Estimates, from a fitted model

Columns: ML-estimated formation enthalpy [eV atom⁻¹]; ML-estimated shear modulus [GPa]; ML-estimated total thermal conductivity [W/m·K]
LiBaN: -0.57, 19, 2.05
Ta₂Si: -0.54, 130, 24.1
Ta₅Sn₃: -0.16, 61, 6.6
TmP: -1.74, 66, 9.8
Rb₂HfBr₆: -1.93, 7.2, 0.60
LuSi3: -0.38, 60, 24.0
Na₃PO₄: -2.51, 29, 2.47
Sn₇Pd₃: -0.44, 30, 25.2